Surrogate-model predictions

ML-estimated r²SCAN+rVV10 gives orthorhombic Ru4Si3(001) on top of orthorhombic ScGe(010) a work of separation of 3.4 J/m².
ML-estimated r²SCAN+rVV10 predicts that hexagonal Tb(0001) on top of trigonal Ta2C(01-11) has a work of separation of 3.1 J/m².